* orthorhombic MnCaBaPo₃ in Cmcm: ML-r²SCAN+rVV10 electron band mass 0.64 m_0
* cubic BaCs₆Cl₈ in Fm-3m: ML-r²SCAN+rVV10 electron band mass 0.47 m_0
* C13H13N3O2 in P21: ML-r²SCAN+rVV10 electron band mass 6.9 m_0
* tetragonal Ni₂TlRb₂F₇ in I4/mmm: ML-r²SCAN+U electron band mass 3.0 m_0
* Sr2Cd2SbAsO in I4mm: ML-r²SCAN+rVV10 electron band mass 0.184 m_0
* Mg6ZrO8 in Fm-3m: ML-DFT (r2SCAN) electron band mass 0.49 m_0
* BaCr2O5 in I4/m: ML-r²SCAN+U electron band mass 6.0 m_0
* monoclinic C₄H₁₈B₁₀N₂ in C2/c: ML-r²SCAN+rVV10 electron band mass 5.7 m_0
* triclinic ReSe₃I₈F₈ in P-1: ML-r²SCAN+rVV10 electron band mass 3.9 m_0
* Cu2MgGeSeS3 in Pmn21: ML-r²SCAN, without spin-orbit coupling, over all directions electron band mass 0.223 m_0
* rhombohedral RaBe₃C₄O₁₂ in R32: ML-DFT (r2SCAN) electron band mass 1.58 m_0
* monoclinic BiPu₂NaRb₄F₁₈ in P2: ML-DFT (r2SCAN) electron band mass 43 m_0